Estimates from a network trained on simulations for materials that may not exist

| crystal | symmetry | functional | remark | result |
|---|---|---|---|---|
| glassy (ZrO2)0.437(ZnO)0.31(In2O3)0.149(HfO2)0.103 | - | ML-DFT (r2SCAN) | a learned potential made the glass | static dielectric constant 19.3 |
| orthorhombic Y3Zr4TiO12 | Pbca | ML-r2SCAN+U | - | predicted band gap 0.99 eV |
| Fd-3m TiW(110) [bcc (110)] on Fd-3m MgAl2O4(111) | - | ML-r2SCAN+rVV10 with HSE06 band edges | this method failed a lab check | electron barrier 2.22 eV |
| SrGaIO6 | R3 | ML-hybrid DFT (HSE06) | - | predicted band gap 4.33 eV |